Estimated by a model fitted to DFT

At the estimated HSE06 level, interstitial vanadium complexed with interstitial C in beta-gallium(III) oxide shows a complex binding energy (energy released on pairing) for C$_{i}^{0}$ + vanadium$_{i}^{0}$ → (C$_{i}$-vanadium$_{i}$)$^{0}$ of 1.11 eV.

According to surrogate HSE06, the v$_{O}$–Cd$_{Zn}$ pair in wurtzite zinc(II) oxide (space group P6$_{3}$mc) has a complex binding energy (energy released on pairing) for neutral pair from neutral constituents of 0.52 eV.